Machine-learning estimates for real and hypothetical materials

We ran ML-r²SCAN on La5YAl3Tl3S15 [Cmce, no. 64] (temperature: 300) and found that its average lattice thermal conductivity κL at 300 K without isotope scattering (Boltzmann transport equation, r2SCAN) is 0.6 W/m·K.
When Ba3Ca9Al4O16F4 [P422, no. 89] (evaluated at temperature T = 300 K) is calculated with ML-r²SCAN, the κL (isotopically pure) is 2.5 W/m·K.